These calculated values have been blurred a little, so none is exact

One Sr atom in place of a host Hf atom directly beside the Sc-on-Hf substitution in HfZrO4 (Pc) (an ordered alloy) was studied in approximate HSE06 (remark: the host may rearrange around Sc_Hf–Sr_Hf(+2); the host may rearrange around Sc_Hf–Sr_Hf(+1)), where its +2/+1 level, VBM-referenced equals 0.57 eV.

Within approximate HSE06, Mg on Hf's site next to Ti on Hf's site in HfO2 (Pca21) (remark: Mg_Hf–Ti_Hf(-4) may not be converged) is found to have a thermodynamic -3/-4 level above the valence band of 5.36 eV.

Within approximate HSE06, Ag occupying one Zn site in the first coordination shell of Na substituting for Zn in wurtzite ZnO is found to have a transition level above valence band (0/-1) of 0.83 eV.

N substituting for C directly beside the B_C substitutional defect in 3C-SiC was studied in approximate HSE06, where its transition level above valence band (+1/0) equals 0.15 eV.